Formula  Symmetry  System  Theory  Remark  Result
amorphous MgTaSiON (29.5 at.% Mg, 7.9 at.% Ta, 6.6 at.% Si, 43.1 at.% O and 12.9 at.% N)  -  -  ML-DFT-r2SCAN  a learned potential made the glass  energy of formation -2.4 eV/atom
Br8 Fe2 Y1  Cm  -  ML-r2SCAN+U+rVV10 and HSE06  -  low-frequency dielectric constant 6.2
BeFe5Ni8Mo2  P2/c  -  ML-DFT-r2SCAN  -  formation energy 0.0 eV/atom
Hf2 O9 Sr3 V1  C2/m  -  ML-r2SCAN+U  -  modulus of elasticity in shear 104 GPa
HfTi3O8  Cm  (001) surface, from the bulk band edges  ML-r2SCAN+rVV10  -  VBM depth below vacuum 7.4 eV
β-Ga2O3/β-Al1.25Ga0.75O3 on β-Al1.25Ga0.75O3(001)  -  -  an ML model of a dielectric-dependent hybrid + SOC  this method failed a lab check  valence band lineup (β-Ga2O3 measured from β-Al1.25Ga0.75O3) 0.2 eV
film of Fm-3m CoSi2 (111) on Pm-3m KMgF3 (100), coincidence cell 2  -  -  ML-r2SCAN+rVV10  this method failed a lab check  work of interfacial separation 0.4 J m-2
In4GeO8  C2/m  (111) surface  ML-DFT-r2SCAN  -  VBM depth below vacuum 6.9 eV
film of Pnma NiGe (101) on Fm-3m Na2Te (110)  -  -  ML-r2SCAN+rVV10 with HSE06 band edges  this method failed a lab check  n-SBH 0.9 eV
Al1 Cr1 O4 Zn1  Imma  -  ML-DFT-r2SCAN  without LO-TO splitting  maximum zone-center phonon frequency (no LO-TO splitting) 728 1/cm
film of Fm-3m Rh (110) on Fm-3m PbSe (110), coincidence cell 2  -  -  ML-r2SCAN+rVV10 with HSE06 band edges  this method failed a lab check  n-SBH -0.1 eV
Br8 Mn3 Na1  C2/m  -  ML-DFT-HSE06  -  estimated energy gap 0.0 eV